Estimates, from a fitted model

Columns: ML-estimated band gap [electron volts]; ML-estimated CTE [10⁻⁶/K]; ML-estimated volume per atom [Å³]; ML-estimated Debye temperature θ_D [kelvin]
CsAgNbTe3 is 0.64 24.2 34 129
B4 H10 Hg1 S2 is 4.37 26.6 11.8 210
Cd2In2Se5 is 1.75 9.7 28 175
Li2PdS2 is 1.50 21.6 16.6 300
CsRb2Pd3F11 is 2.25 19.8 17.0 232
K3Y0.2Yb0.8F6 is 5.22 20.5 18.5 301
Lu0.99Gd0.01BO3 is 7.07 3.8 11.3 476
Na2Dy2Ti3O10 is 3.40 11.6 11.8 533
Cu1.25Zn0.75O is 1.98 11.1 12.3 298
Eu1 Hg1 Se4 Ti1 is 1.47 13.7 26 171
Fe5 O24 S6 Sr1 is 3.46 11.2 12.3 458
Ga1.05Sb0.95Te0.3 is 0.70 7.9 29 250
K4SrP2S8 is 3.63 27.8 26 232
Cl6 Cs2 Na1 Tb1 is 6.86 33.6 31 190
Ca4P2(Se2O7)3 is 5.04 18.4 14.2 333
Cu1 Ga3 K2 S6 is 2.44 17.6 23 276
Mo0.26W0.74S1.46Se0.54 (P-6m2) is 1.90 7.7 18.5 273
Dy1 S5 (P2_1/m) is 2.11 14.8 23 227
Ga5 La1 S4 Te5 is 1.77 10.9 28 219
CsTb9(Hg2Se9)2 is 1.51 10.5 28 175
NaCl0.9Ni0.1 is 4.27 37.5 22 308
Ag2 Ba1 Se4 Si1 is 1.79 14.6 26 178
Al1 Na1 S1 Se1 is 3.73 17.2 24 247
Al0.9Mn0.1N is 5.06 4.0 10.8 830
Cs3Bi1.3In0.7Br9 (P-3m1) is 2.60 34.1 38 122
K4 O5 Rh1 Tl1 (P2_1/m) is 1.33 23.1 18.1 239
Ag6 As1 Br1 O5 is 1.71 17.8 16.2 190
NaAlS2 (Pna21) is 4.49 15.2 22 316
Al0.11Ga0.89N is 3.58 4.3 11.4 639
Cu3NbS3.45Se0.55 is 2.45 11.3 20 287
Dy6 Mg1 Se14 Sn2 (P6_3) is 1.61 11.8 25 225
Al0.06Ga0.94Sb is 0.79 6.4 29 273